Compound & Space group & Case & Method & Remark & Result \\
\hline
amorphous aluminum yttrium silicon oxide (Y/(Al+Y+Si) = 0.34, Si/(Al+Y+Si) = 0.15) & - & - & ML-r2SCAN & a learned potential made the glass & estimated gap with tail states 4.38 eV \\
LaTa$_{4}$V$_{5}$ & No. 123 & - & ML-r2SCAN & - & shear modulus of elasticity 48.3 GPa \\
AgNbO$_{3}$/LaY$_{0.5}$Al$_{0.5}$O$_{3}$ heterojunction, (001) orientation, at the in-plane lattice constant of SrTiO$_{3}$ & - & - & an ML model of a dielectric-dependent hybrid+SOC & this method failed a lab check & conduction band discontinuity ΔE$_{c}$ (positive if higher in the second layer) 3.62 eV \\
Sr$_{2}$FeO$_{3}$Br (2L) & - & - & ML-r²SCAN+rVV10 & this method failed a lab check & interlayer separation energy 0.324 J/m² \\
CaZn2Ge2 & I4/mmm & neutral Ca vacancy, Ca-rich & ML-r2SCAN & - & E$_{form}$ 2.06 eV \\
Pd(111) on Co-ended CoSi(111) (FeSi structure) & - & - & ML-r²SCAN+rVV10 & this method failed a lab check & work of separation (WoS) 3.85 J/m² \\
Al(111) on SiO2(110) (rutile structure) & - & - & ML-r²SCAN+rVV10 & this method failed a lab check & work of separation (WoS) 0.88 J/m² \\
ErPSe & No. 198 & - & ML-r2SCAN & - & shear modulus of elasticity 40.3 GPa \\
TiIr on CdSe(0001) & - & - & ML-r²SCAN with HSE06 band edges & this method failed a lab check & barrier height Φ$_{Bn}$ -0.36 eV \\
Ca4InBi & P21/m & - & ML-HSE06 & - & estimated bandgap energy 0.00 eV \\
Sr$_{3}$BaTa$_{2}$O$_{9}$ & No. 5 & - & ML-GW (G0W0 from r²SCAN) & - & estimated bandgap energy 6.00 eV \\
amorphous niobium lutetium zirconium magnesium oxide (Lu/(Nb+Lu+Zr+Mg) = 0.33, Zr/(Nb+Lu+Zr+Mg) = 0.24, Mg/(Nb+Lu+Zr+Mg) = 0.09) & - & - & ML-r²SCAN+rVV10 & a learned potential made the glass & density ρ 6.30 g/cm³ \\